Estimated by a model fitted to DFT

formula & symmetry & case & functional & remark & result \\
\hline
4H-SiC & - & Ge on Si's site next to Zn on Si's site & ML-estimated HSE06 & shallow levels aren't counted & thermodynamic charge transition level (0/-1) from the valence band 0.43 eV \\
2H-AlN & - & nearest-neighbor pair of a N atom at an interstitial site and W in place of one Al atom & ML-HSE06 & shallow levels aren't counted & (+1/0) level measured from the valence band maximum 2.64 eV \\
monoclinic HfO2 & P21/c & B_Hf-H_i pair & ML-predicted HSE06 & shallow levels aren't counted & E(+2/+1) − E_VBM 0.44 eV \\
α-Al2O3 & - & nearest-neighbor pair of a C_i interstitial and Se on the O site & ML-estimated HSE06 & shallow levels aren't counted & (-1/-2) level measured from the valence band maximum 5.59 eV \\
silicon & - & palladium on the silicon site paired with substitutional sulfur on the silicon sublattice & ML-estimated HSE06 & shallow levels aren't counted & E(+1/0) − E_VBM 0.67 eV \\
rhombohedral LaAlO3 & - & Sb-on-La substitution in the first coordination shell of the F_O substitutional defect & estimated HSE06 & shallow levels aren't counted & transition level above valence band (+1/-1) 4.45 eV \\
β-Ga2O3 & - & As_Ga-Cr_i pair & surrogate HSE06 & shallow levels aren't counted & transition level for +1/0 relative to the VBM 3.64 eV \\
monoclinic ZrO2 & - & Ga on Zr's site next to interstitial Be & ML-predicted HSE06 & shallow levels aren't counted & (+1/-1) level measured from the valence band maximum 4.46 eV \\